# Surrogate-model predictions for real and hypothetical materials (not first-principles results)

Cs3K3V2Cu3PO12 in P1, (-121) surface by ML-r2SCAN -> E<sub>vac</sub> − E<sub>VBM</sub> 3.30 eV
CaCdZn(TeO4)F4 in Amm2, (100) surface by ML-r2SCAN -> E<sub>vac</sub> − E<sub>VBM</sub> 7.64 eV
(010)-oriented lithium magnesium phosphate surface in Cmcm by ML-r2SCAN -> E<sub>vac</sub> − E<sub>VBM</sub> 7.43 eV
Ag2CdSnTe4 in I-42m, (001) surface by ML-r²SCAN+D4 -> E<sub>vac</sub> − E<sub>VBM</sub> 5.12 eV